* Hf2SrBaO6(331) surface in Fm-3m: ML-r2SCAN+rVV10 ionization energy 5.6 eV